ML estimates for real and hypothetical materials:

When a-TiAlCaOx (Ti:Al:Ca = 50:36:14) is calculated with ML-r²SCAN+rVV10 (remark: a learned potential made the glass), the formation energy E_f is -3.30 eV per atom.

When Co–Nb–Si metallic glass (80 at.% Co, 5 at.% Nb and 15 at.% Si) is calculated with ML-r2SCAN (remark: a learned potential made the glass), the formation energy E_f is -0.03 eV per atom.

We ran ML-r2SCAN on amorphous Co50B42C8 (remark: a learned potential made the glass) and found that its formation energy E_f is 0.04 eV per atom.

We ran ML-r²SCAN+rVV10 on a-Ge–As–Se (24 at.% Ge, 33 at.% As and 43 at.% Se) (remark: a learned potential made the glass) and found that its formation energy E_f is -0.07 eV per atom.

When a-ZrSrTiSiOx (Zr:Sr:Ti:Si = 36:24:24:16) is calculated with ML-r²SCAN+rVV10 (remark: a learned potential made the glass), the formation energy E_f is -3.42 eV per atom.

When a-Ti-B-O-N (cation ratio Ti:B = 85:15, N/(N+O) = 0.3) is calculated with ML-r²SCAN+rVV10 (remark: a learned potential made the glass), the formation energy E_f is -2.58 eV per atom.

When amorphous Zn29Ag27Ga22W22 oxide is calculated with ML-r²SCAN+rVV10 (remark: a learned potential made the glass), the formation energy E_f is -1.72 eV per atom.

When a-Si-Sr-O-N (cation ratio Si:Sr = 95:5, N/(N+O) = 0.5) is calculated with ML-r²SCAN+rVV10 (remark: a learned potential made the glass), the formation energy E_f is -1.93 eV per atom.